According to ML-r²SCAN+rVV10, InHo2Te4 (R-3m) has a reflectance (dip in reflectance) of 27.9 %. According to ML-DFT-r2SCAN, bismuth magnesium platinum oxide (Bi2MgPtO6) (P21/c) has a strongest infrared line's intensity of 1010 km/mol.